Surrogate-model predictions

[estimated HSE06] monoclinic HfO2 (P21/c), nearest-neighbor pair of Sn substituting for Hf and an I atom occupying an O site: binding energy (positive if they attract) (I_O(+3) + Sn_Hf(0) → I_O–Sn_Hf(+3)) = 0.4 eV
[surrogate HSE06] 4H-SiC, one O atom in place of a host Si atom adjacent to an interstitial F atom (remark: shallow levels aren't counted): transition level below conduction band (+1/0) = 1.38 eV